{"formula": "Co₁₃Ge₃", "sg": "Amm2", "xc": "ML-DFT (r2SCAN)", "modulus of rigidity (G) [GPa]": 71}
{"formula": "La₇AlCrIn₄Ga₆", "sg": "R3̄m", "xc": "ML-DFT (r2SCAN)", "bulk elastic modulus [GPa]": 58}
{"formula": "Sr3Ba5Te8", "sg": "P2/c", "xc": "ML-r2SCAN+rVV10", "remark": "without LO-TO splitting", "highest-frequency Γ mode without LO–TO splitting [cm-1]": 137}
{"formula": "non-crystalline Hf₂₀.₃Al₁₇.₃O₅₃.₆N₈.₇", "xc": "ML-r2SCAN with HSE06's shift", "remark": "a learned potential made the glass; this method failed a lab check", "predicted Tauc band gap [eV]": 4.48}
{"formula": "ErCu5B2", "sg": "Immm", "xc": "ML-r2SCAN, quasi-harmonic to first order", "α_V/3 at 300 K (r2SCAN) [ppm/°C]": 12.7}
{"formula": "ZnS₁₋ₓTeₓ (x = 0.6875)/AlₓGa₁₋ₓAs (x = 0.375) on GaAs(001)", "xc": "ML-HSE06 + spin-orbit coupling", "remark": "this method failed a lab check", "conduction-band edge of Al₀.₃₇₅Ga₀.₆₂₅As above that of ZnS₀.₃₁₂₅Te₀.₆₈₇₅ [eV]": -0.08}
{"formula": "non-crystalline Sr-Si-Ta-O (cation ratio Sr:Si:Ta = 52:26:22)", "xc": "ML-DFT (r2SCAN)", "remark": "a learned potential made the glass", "form. energy [eV/atom]": -3.18}
{"formula": "Pbcn CaB2O4(001) on F-43m InP(100), fit 2", "xc": "ML-r2SCAN+rVV10", "remark": "this method failed a lab check", "ideal work of separation [J/m^2]": 0.52}
{"formula": "non-crystalline Si₂₄.₄Ti₄.₇Mg₃.₆B₃.₂O₅₉.₇N₄.₅", "xc": "ML-r2SCAN+rVV10", "remark": "a learned potential made the glass", "mass density [g/cm³]": 2.50}
{"formula": "Sn on an AlGaN₂ (0001̄) substrate", "xc": "ML-r2SCAN with HSE06 band edges", "remark": "this method failed a lab check", "n-type Schottky barrier height [eV]": 2.17}
{"formula": "SrSn₄", "sg": "Imma", "case": "(121) surface", "xc": "ML-r2SCAN+rVV10", "surface energy per unit area [J/m^2]": 0.57}
{"formula": "Rb₃Ce₃NpS₈", "sg": "R3̄m", "case": "(0001) surface", "xc": "ML-r2SCAN+rVV10", "surface energy per unit area [J/m^2]": 0.46}
{"formula": "Mn₁₁P₅Se₉S₂", "sg": "I4₁32", "xc": "ML-DFT (r2SCAN)", "ħω_p [eV]": 1.59}
{"formula": "Mn₃Nb₂V₃Ni₂B₁₂", "sg": "P1̄", "xc": "ML-DFT (r2SCAN)", "intrinsic resistivity at 300 K [μΩ·cm]": 37.4}
{"formula": "V2Ga5 on GaN(10-10)", "xc": "ML-DFT (r2SCAN)", "interfacial energy γ [J/m^2]": 1.61}
{"formula": "Mg₂IrO₄", "sg": "C2/m", "xc": "ML-r2SCAN, from the Fermi surface", "average plasma frequency ω_p [eV]": 1.30}
{"formula": "cadmium orthovanadate", "sg": "Cmce", "case": "Cd vacancy diffusion, ion charge: 2, path: the easiest", "xc": "ML-r2SCAN on a learned potential's paths", "diffusion energy barrier [eV]": 0.93}
{"formula": "amorphous Si1O1.71N0.19 on GaN", "xc": "ML-r2SCAN with hybrid band edges", "remark": "a learned potential made the glass; this method failed a lab check", "conduction-band edge of Si₁O₁.₇₁N₀.₁₉ above that of GaN [eV]": 3.82}
{"formula": "Sc₄GeCBi", "sg": "Cmcm", "xc": "ML-r2SCAN, quasi-harmonic to first order", "α_V/3 at 300 K (r2SCAN) [ppm/°C]": 11.3}
{"formula": "SrZrSiO5", "sg": "C2/c", "case": "(130) surface, from the bulk band edges", "xc": "ML-hybrid DFT (HSE06)", "IP [eV]": 7.79}
{"formula": "CuSi on amorphous ZrO2 with 2 O/nm² between them", "xc": "ML-DFT (r2SCAN)", "remark": "a learned potential made the glass", "work of separation W_sep without relaxation [J/m^2]": 2.50}
{"formula": "a-Zr₀.₇B₀.₃O₁.₁₃N₀.₄₈–GaN interface", "xc": "ML-r2SCAN with hybrid band edges", "remark": "a learned potential made the glass; this method failed a lab check", "conduction-band edge of Zr₀.₇B₀.₃O₁.₁₃N₀.₄₈ above that of GaN [eV]": 1.12}
{"formula": "NiNSe", "sg": "P2₁/c", "case": "(001) surface", "xc": "ML-DFT (r2SCAN)", "vacuum work function [eV]": 4.94}
{"formula": "non-crystalline W-doped ZrO₂ (11 cation % W)", "xc": "ML-r2SCAN+rVV10", "remark": "a learned potential made the glass", "energy of formation from the elements [eV/atom]": -3.46}
{"formula": "amorphous Si95Fe5 oxynitride with 27% N", "xc": "ML-r2SCAN+rVV10", "remark": "a learned potential made the glass", "energy of formation from the elements [eV/atom]": -2.32}
{"formula": "CaTiSi", "sg": "P6₃/mmc", "xc": "ML-DFT (r2SCAN)", "intrinsic resistivity at 300 K [μΩ·cm]": 80}
{"formula": "Er₅Ga₃ on an AlN (0001) substrate", "xc": "ML-DFT (r2SCAN)", "interfacial energy γ [J/m^2]": 1.20}
{"formula": "KSbO₃/Ba₀.₅Pb₀.₅Hf₀.₂₅Ti₀.₇₅O₃ on NaTa₀.₂₅Nb₀.₇₅O₃(001)", "xc": "an ML model of a dielectric-dependent hybrid + spin-orbit coupling", "remark": "this method failed a lab check", "conduction-band edge of Ba₀.₅Pb₀.₅Hf₀.₂₅Ti₀.₇₅O₃ above that of KSbO₃ [eV]": 2.34}
{"formula": "non-crystalline Al-Hf-O (cation ratio Al:Hf = 69:31)", "xc": "ML-r2SCAN+rVV10", "remark": "a learned potential made the glass", "Young's modulus of elasticity [GPa]": 157}
{"formula": "InSiTe3", "sg": "P-31m", "case": "I on Te's site", "xc": "ML-r2SCAN+rVV10 with HSE06 band edges", "remark": "further charges may be stable", "charge-state transition level (+/0) referenced to the VBM [eV]": 0.98}
{"formula": "Ca₂Cu₃AgMo₂P₅", "sg": "Pmm2", "case": "(011) surface", "xc": "an ML model of the study of adsorption in HSE06 (starting from r2SCAN's structures)", "adsorption energy E_ads of H at the HSE06 level [eV]": -0.59}
{"formula": "monolayer GeS on Sn(101)", "xc": "ML-r2SCAN+rVV10", "ideal work of separation (unrelaxed) [J/m^2]": 0.46}